These calculated values have been blurred a little, so none is exact.

Checked the approximate HSE association energy for Fermi level at the host's own trapped hole's level (> 0 is attractive) for the chlorine–silicon complex (Cl$_\text{O}$–Si$_\text{Ga}$) in β-Ga$_2$O$_3$ (No. 12) and got about -1.12 eV.
System: Si on Hf's site next to Ti on Hf's site in HfSiO4 (I41/amd); functional: approximate r²SCAN; association energy for (Si$_\text{Hf}$–Ti$_\text{Hf}$)$^{-3}$ from Si$_\text{Hf}^{-2}$ + Ti$_\text{Hf}^{-1}$ (> 0 is attractive): -0.28 eV.
The association energy for Fermi level at the host's own trapped hole's level (> 0 is attractive) obtained with approximate HSE for the oxygen–oxygen complex (O$_\text{i}$–O$_\text{i}$) in cubic Y$_2$O$_3$ is -0.8 eV.
For the magnesium–hydrogen complex (Mg$_\text{Hf}$–H$_\text{i}$) in ZrHfO$_4$ (No. 7, alloy with ordered site occupancy), we find the approximate HSE association energy for (Mg$_\text{Hf}$–H$_\text{i}$)$^{-1}$ from Mg$_\text{Hf}^{-2}$ + H$_\text{i}^{+1}$ (> 0 is attractive) to be about 0.9 eV.
Applied to the aluminum–lanthanum complex (Al$_\text{Zr}$–La$_\text{Zr}$) in ZrHfO$_4$ (No. 7, alloy with ordered site occupancy), approximate PBE0 gives the association energy for (Al$_\text{Zr}$–La$_\text{Zr}$)$^{-2}$ from Al$_\text{Zr}^{-1}$ + La$_\text{Zr}^{-1}$ (> 0 is attractive) as about 0.1 eV.
Approximate HSE predicts the association energy for (Cu$_\text{Zn}$–Si$_\text{Zn}$)$^{+2}$ from Cu$_\text{Zn}^{0}$ + Si$_\text{Zn}^{+2}$ (> 0 is attractive) for the copper–silicon complex (Cu$_\text{Zn}$–Si$_\text{Zn}$) in ZnO to be about 0.4 eV.
The association energy for (N$_\text{O}$–Sb$_\text{Sn}$)$^{+6}$ from N$_\text{O}^{+5}$ + Sb$_\text{Sn}^{+1}$ (> 0 is attractive) that approximate r²SCAN assigns to the nitrogen–antimony complex (N$_\text{O}$–Sb$_\text{Sn}$) in rutile SnO$_2$ (No. 136) (remark: N_O–Sb_Sn(+6) may not be converged; the host may rearrange around N_O–Sb_Sn(+6); N_O(+5) can rearrange into a lower defect; N_O(+5) may not be converged; the host may rearrange around N_O(+5)) is about -0.94 eV.
If approximate HSE is used for the silicon–silicon complex (Si$_\text{Ga}$–Si$_\text{Ga}$) in GaN, the resulting association energy for Fermi energy at the valence band edge (> 0 is attractive) is about -0.6 eV.
In the case of P on Si's site next to S on C's site in 4H-SiC (P63mc), the association energy for Fermi energy at the valence band edge (> 0 is attractive) from approximate HSE is about -1.6 eV.
Approximate HSE predicts the association energy for Fermi energy at the valence band edge (> 0 is attractive) for the carbon–hydrogen complex (C$_\text{Si}$–H$_\text{i}$) in 4H-SiC to be 1.57 eV.
When F on S's site next to Se on S's site in 2H-MoS2 (P63/mmc) (remark: F_S–Se_S(0) has its parts in two layers) is treated with approximate HSE, the association energy for (F$_\text{S}$–Se$_\text{S}$)$^{0}$ from F$_\text{S}^{0}$ + Se$_\text{S}^{0}$ (> 0 is attractive) is about 0.3 eV.
Approximate PBE0 | B on Al's site next to Sc on Al's site in wurtzite AlN (P63mc) | association energy for (B$_\text{Al}$–Sc$_\text{Al}$)$^{0}$ from B$_\text{Al}^{0}$ + Sc$_\text{Al}^{0}$ (> 0 is attractive) | about -0.07 eV
